Estimates, from a fitted model

Columns: ML-estimated melting temperature [kelvin]; ML-estimated formation enthalpy [eV/atom]
In₂Li₅: 776, -0.25
YRhO3: 2025, -2.50
La₂Ni₃Ge₅: 1452, -0.71
EuBr3: 879, -2.03
Cs₃NdF₆: 1178, -3.49
GdAgPtO₄: 1590, -1.71
Pt₅CdGe: 1478, -0.31
Mg₅Ir₂: 1277, -0.30
TiSn: 1579, -0.43
LuCo: 1609, -0.27
InGe: 471, 0.03
LiClO₃: 498, -0.78
Lu₀.₉Ba₀.₁Cl₃ (space group #12): 1032, -2.56
Dy₂MgNi₂Ge₃: 1561, -0.73
NaBiPCl₃O₃: 785, -1.80
K₀.₅Cs₀.₅Cl: 924, -2.28
VCl₅ (space group #87): 336, -1.08
Rb₂ReBr₆: 874, -1.23
Er₂₆Ru₈Al₉: 1311, -0.48
Cl₅CsZn₂: 620, -1.71
IrAs (space group #194): 1641, -0.33
Gd₂Mn₂O₇: 2003, -2.88
Ag₅ReO₆ (space group #12): 975, -0.73
Ca₂₆In₉Ru₈: 1062, -0.34